Neural-network predictions (not simulated directly)

When Al₂Sc₄N [I4/mmm, No. 139] is calculated with ML-PBEsol, the room-temperature resistivity is 75 μΩ·cm.

When Ti5C3Sn2 [R-3m] is calculated with ML-PBEsol, the room-temperature resistivity is 14.5 μΩ·cm.

When BaLaTe4 [Pmma] is calculated with ML-r2SCAN, the room-temperature resistivity is 47 μΩ·cm.

When Pt₄In₇Zn₇Pu₂ [I4/mmm, No. 139] is calculated with ML-r2SCAN, the room-temperature resistivity is 49 μΩ·cm.

When AlCoSc [Pnma, No. 62] is calculated with ML-PBEsol, the room-temperature resistivity is 63 μΩ·cm.

We ran ML-r2SCAN on Sm₄Ag₇Ge₈Ir [P4̄m2, No. 115] and found that its room-temperature resistivity is 35.7 μΩ·cm.

We ran ML-r2SCAN on Ti₂₂SiC₁₈ [F222, No. 22] and found that its room-temperature resistivity is 43.8 μΩ·cm.

When Te₁₀IrPtW₄ [Cm, No. 8] is calculated with ML-r2SCAN, the room-temperature resistivity is 132 μΩ·cm.

We ran ML-PBEsol on PtNi₃ [Pmmm, No. 47] and found that its room-temperature resistivity is 3.50 μΩ·cm.

When Cu₈ZnScCa₂ [F4̄3m, No. 216] is calculated with ML-r2SCAN, the room-temperature resistivity is 21.1 μΩ·cm.

When Zr₄ThC₅ [I4/mmm, No. 139] is calculated with ML-PBEsol with spin–orbit coupling, the room-temperature resistivity is 31.9 μΩ·cm.

When PrEr₆S₈ [Fm3̄m, No. 225] is calculated with ML-r2SCAN, the room-temperature resistivity is 27.8 μΩ·cm.

We ran ML-r2SCAN on ZnCu₁₆Y₂ [R3m, No. 160] and found that its room-temperature resistivity is 15.6 μΩ·cm.

When CrFeB3 [Cmcm] is calculated with ML-r2SCAN, the room-temperature resistivity is 27.7 μΩ·cm.

When ErAs [P6₃/mmc, No. 194] is calculated with ML-r2SCAN, the room-temperature resistivity is 38.2 μΩ·cm.

When Pt₂CoV [P4/mmm, No. 123] is calculated with ML-PBEsol, the room-temperature resistivity is 13.5 μΩ·cm.

When Ba₃C₁₁O₂ [C2/m, No. 12] is calculated with ML-PBEsol, the room-temperature resistivity is 11.7 μΩ·cm.

When Ti₂Hf₅N₈ [Immm, No. 71] is calculated with ML-r2SCAN, the room-temperature resistivity is 33.8 μΩ·cm.

When MnNi9Si2 [P4/mmm] is calculated with ML-PBEsol with spin–orbit coupling, the room-temperature resistivity is 25.9 μΩ·cm.

When Mg7Pd3 [P63mc] is calculated with ML-r2SCAN, the room-temperature resistivity is 13.6 μΩ·cm.

When Be₂MgSc [Pbcm, No. 57] is calculated with ML-r2SCAN, the room-temperature resistivity is 24.2 μΩ·cm.

We ran ML-r2SCAN on Zr₃O [P6₃22, No. 182] and found that its room-temperature resistivity is 105 μΩ·cm.

We ran ML-r2SCAN on CuSc [P4/nmm, No. 129] and found that its room-temperature resistivity is 24.6 μΩ·cm.

We ran ML-r2SCAN on Ir₇Sn₄Si₆ [P3, No. 143] and found that its room-temperature resistivity is 64 μΩ·cm.

We ran ML-r2SCAN on Bi₄InY₂O₁₃ [Fd3̄m, No. 227] and found that its room-temperature resistivity is 81 μΩ·cm.

We ran ML-r2SCAN on LaSc₃N₄ [Pm3̄m, No. 221] and found that its room-temperature resistivity is 56 μΩ·cm.

We ran ML-r2SCAN on Co₁₂Ga₁₂Mn₄Ca₂P₉ [P6̄, No. 174] and found that its room-temperature resistivity is 99 μΩ·cm.

When Co₄LuGe₂As₃ [Cmc2₁, No. 36] is calculated with ML-PBEsol, the room-temperature resistivity is 50 μΩ·cm.

We ran ML-r2SCAN on V₃HfB₈ [P6/mmm, No. 191] and found that its room-temperature resistivity is 12.5 μΩ·cm.

When Ti₂HfMg [P4/mmm, No. 123] is calculated with ML-r2SCAN, the room-temperature resistivity is 72 μΩ·cm.

When LiNbCrB6 [P63/mmc] is calculated with ML-r2SCAN, the room-temperature resistivity is 21.1 μΩ·cm.

We ran ML-r2SCAN on PdNb₄ [Fmmm, No. 69] and found that its room-temperature resistivity is 25.5 μΩ·cm.